Surrogate-model predictions

CuAu-type InGaAs2, Al on In's site next to S on As's site, an ordered alloy
functional: ML-estimated HSE06
binding energy (positive if they attract) (Fermi level at the conduction band's bottom): -0.09 eV

wurtzite GaN, 1NN complex of Cd substituting for Ga with the Ga-on-N substitution
functional: ML-estimated HSE06
binding energy (positive if they attract) (Cd_Ga(-1) + Ga_N(+4) → Cd_Ga–Ga_N(+3)): 3.57 eV

β-Ga2O3 (C2/m), F on O's site next to interstitial Li
functional: ML-estimated HSE06
neutral complex dissociation energy: -0.39 eV

corundum (Al2O3), Ca-on-Al substitution in the first coordination shell of Lu on the Al sublattice
functional: surrogate HSE06
binding energy evaluated at the conduction band's bottom: 0.08 eV

cubic Sc2O3 (Ia-3), Hf on Sc's site next to interstitial Cl
functional: estimated HSE06
binding energy (positive if they attract) (Fermi level at the conduction band's bottom): 0.48 eV

wurtzite ZnO (P63mc), nearest-neighbour pair of one C atom in place of a host Zn atom and one C atom in place of a host O atom
functional: ML-estimated HSE06
defect-pair binding energy for C_O(-1) + C_Zn(+2) → C_O–C_Zn(+1): 3.06 eV

monoclinic ZrO2, extra, interstitial Li atom beside In on the Zr site
functional: surrogate HSE06
neutral binding energy: 4.94 eV

zinc-blende GaP, nearest-neighbour pair of As occupying one Ga site and Se substituting for P
functional: surrogate HSE06
energy released by the reaction As_Ga(+2) + Se_P(+1) → As_Ga–Se_P(+3): -1.2 eV

4H-SiC, Sn_C-F_i complex
functional: ML-HSE06
complex binding energy for total charge +3: 0.75 eV

monoclinic HfO2, Ta on Hf's site next to W on Hf's site
functional: ML-estimated HSE06
stabilization energy of the pair in Ta_Hf(+1) + W_Hf(0) → Ta_Hf–W_Hf(+1): 0.06 eV

fluorite CaF2, Be on Ca's site next to interstitial N
functional: ML-predicted HSE06
binding energy of the -2 complex: 0.56 eV

diamond-cubic Ge (Fd-3m), Be-on-Ge substitution immediately neighbouring P at a site normally held by Ge
functional: surrogate HSE06
binding energy (positive if they attract) (between neutral defects): 1.49 eV

Hf0.5Zr0.5O2 in hafnia's polar orthorhombic form, with Hf and Zr in alternate (001) planes, Ga occupying one Hf site as a nearest neighbour of Ba substituting for Hf
functional: estimated HSE06
energy gain upon Ba_Hf(-2) + Ga_Hf(-1) → Ba_Hf–Ga_Hf(-3): 0.26 eV

litharge-type SnO, Cl_i-Sn_i pair
functional: ML-predicted HSE06
binding energy (positive if they attract) (Cl_i(-1) + Sn_i(+2) → Cl_i–Sn_i(+1)): 0.86 eV

rutile TiO2, Zr on Ti's site next to interstitial N
functional: ML-predicted HSE06
binding energy (positive if they attract) (Zr_Ti(0) + N_i(0) → Zr_Ti–N_i(0)): 0.02 eV

α-quartz SiO2, Hf_Si-S_O complex
functional: ML-HSE06
charge-neutral pair binding energy: 0.08 eV

rock-salt MgO, Na in place of one Mg atom next to interstitial Mn
functional: estimated HSE06
association energy for Na_Mg(-1) + Mn_i(+1) → Na_Mg–Mn_i(0): 0.67 eV

bixbyite In2O3, Ag_In-F_i pair
functional: surrogate HSE06
binding energy (attraction positive) for Ag_In(0) + F_i(0) → Ag_In–F_i(0): 0.58 eV

zinc-blende GaAs, Ag on Ga's site next to interstitial Ni
functional: estimated HSE06
binding energy when E_F lies at the conduction band's bottom: 0.33 eV

wurtzite AlN, As at a site normally held by N and the Ga-on-Al substitution on neighbouring sites
functional: ML-HSE06
binding energy associated with As_N(+2) + Ga_Al(0) → As_N–Ga_Al(+2): 0.29 eV

2H-MoS2, single In atom replacing Mo directly beside the N-on-S substitution
functional: ML-predicted HSE06
Fermi-level-dependent binding energy at mid-gap: -0.3 eV

zinc-blende ZnSe, complex of a Hf_Zn substitution and an O interstitial
functional: ML-estimated HSE06
binding energy of the complex formed via Hf_Zn(+1) + O_i(0) → Hf_Zn–O_i(+1): 0.35 eV

hafnon, HfSiO4, complex of substitutional Be on the Hf sublattice and C at an O site
functional: surrogate HSE06
fixed-charge binding energy (q = -4): -1.35 eV

β-Si3N4 (P63/m), first-neighbour pair formed by C occupying one Si site and Y on the Si sublattice
functional: ML-estimated HSE06
binding energy (positive if they attract) (C_Si(0) + Y_Si(0) → C_Si–Y_Si(0)): 1.55 eV